ML estimates:

bismuth indium gallium sulfide BiIn2GaS6 in P3, #143 | ML-r²SCAN and r²SCAN+rVV10 | εs 17.6
Mg(H2PO2)2 in C2/c, #15 | ML-r²SCAN and r²SCAN+rVV10 | εs 4.41
copper gold scandium sulfide CuAuSc2S4 in Pmc2_1, #26 | ML-r²SCAN and r²SCAN+rVV10 | εs 16.4
Zn3As2Br7Cl in C2/m, #12 | ML-r²SCANh | εs 8.7
Pu2OCl8 in P1, #1 | ML-r²SCAN+U+rVV10 and HSE06 | εs 6.43
rubidium nickel selenide Rb2NiSe3 in P31m, #157 | ML-HSEsol | εs 8.5
low-temperature clinopyroxene LiVSi2O6 | ML-r²SCAN+U and HSE06 | εs 8.6
titanium rhodium iridium antimonide Ti2RhIrSb2 in Pm, #6 | ML-r²SCAN | εs 25.9